Surrogate-model predictions

monoclinic ZrO2, nearest-neighbour pair of Be on the Zr sublattice and a single Ba atom replacing Zr | estimated HSE06 (remark: shallow levels aren't counted) | transition level for -2/-4 relative to the VBM 2.57 eV
monoclinic HfO2, substitutional In on the Hf site adjacent to the Se-on-O substitution | estimated HSE06 (remark: shallow levels aren't counted) | transition level above valence band (+3/+1) 1.48 eV
beta-Ga2O3 (space group C2/m), N substituting for O paired with Nb in place of one Ga atom | ML-predicted HSE06 (remark: shallow levels aren't counted) | ε(+1/0) above the valence band maximum 3.57 eV
bulk 2H-MoS2, interstitial Cl and one F atom in place of a host S atom side by side | ML-predicted HSE06 (remark: shallow levels aren't counted) | transition level above valence band (+1/0) 0.3 eV
zinc-blende ZnTe, Ti_Zn-V_Zn pair | ML-predicted HSE06 (remark: shallow levels aren't counted) | transition level above valence band (0/-1) 1.01 eV
wurtzite AlN (space group P63mc), vacancy of Al next to interstitial vanadium (V, which isn't a vacancy) | surrogate HSE06 (remark: shallow levels aren't counted) | (0/-1) charge transition level above the VBM 3.51 eV
bulk 2H-WS2, P on the W site next to Ti at a W site | estimated HSE06 (remark: shallow levels aren't counted) | transition level above valence band (0/-1) 0.08 eV
hafnon, HfSiO4, P_O substitution paired with a K_i interstitial | surrogate HSE06 (remark: shallow levels aren't counted) | E(+8/+6) − E_VBM 0.31 eV
rock-salt MgO, nearest-neighbour configuration of Sc substituting for Mg and one Ga atom in place of a host Mg atom | surrogate HSE06 (remark: shallow levels aren't counted) | +2/0 ionization level above the VBM 5.14 eV
rutile GeO2 (space group P42/mnm), F_O-I_O pair | surrogate HSE06 (remark: shallow levels aren't counted) | thermodynamic +3/+2 level above the valence band 0.07 eV
cubic diamond (C), N_C-Cu_i complex | surrogate HSE06 (remark: shallow levels aren't counted) | thermodynamic 0/-1 level above the valence band 5.1 eV
wurtzite GaN, substitutional Nb on the Ga sublattice next to a N_i interstitial | ML-predicted HSE06 (remark: shallow levels aren't counted) | thermodynamic 0/-1 level above the valence band 3.12 eV